Formula & Theory & Mass density [g/cm3] \\
\hline
amorphous Si47Al37Sc16 oxynitride with 5% N & an ML model of a learned potential & 2.7 \\
amorphous Al–Si–Y–O–N (18.5 at.% Al, 18.1 at.% Si, 4.5 at.% Y, 35.3 at.% O and 23.6 at.% N) & an ML model of a learned potential & 3.2 \\
amorphous Sc–Si–Y–Al–O (19.3 at.% Sc, 7.3 at.% Si, 6.9 at.% Y, 5 at.% Al and 61.5 at.% O) & an ML model of a learned potential & 3.8 \\
amorphous GeSiS (atomic ratio Ge:Si:S = 9:5:86) & an ML model of a learned potential & 2.0 \\
amorphous GaTeSeS (atomic ratio Ga:Te:Se:S = 12:54:17:17) & an ML model of a learned potential & 5.0 \\
amorphous SiAsTeSe (atomic ratio Si:As:Te:Se = 11:44:15:30) & an ML model of a learned potential & 4.2 \\
amorphous S12As14Ga16Se58 & an ML model of a learned potential & 4.2 \\
amorphous La61Si39 oxynitride with 9% N & an ML model of a learned potential & 5.1 \\
amorphous Mg–O–N (53.3 at.% Mg, 33.6 at.% O and 13.1 at.% N) & an ML model of a learned potential & 2.9 \\
amorphous GeAsSeS (atomic ratio Ge:As:Se:S = 6:16:14:64) & an ML model of a learned potential & 2.8 \\
amorphous Mo62Si38 oxynitride with 8% N & an ML model of a learned potential & 3.6 \\
amorphous Si15As8Te49S28 & an ML model of a learned potential & 4.1 \\
amorphous GeSiTeSe (atomic ratio Ge:Si:Te:Se = 46:17:22:15) & an ML model of a learned potential & 4.6 \\
amorphous As35Ga13Se32Te20 & an ML model of a learned potential & 4.8 \\
amorphous Si–Al–O (29.6 at.% Si, 4.4 at.% Al and 65.9 at.% O) & an ML model of a learned potential & 2.2 \\
amorphous As36Te64 & an ML model of a learned potential & 5.5 \\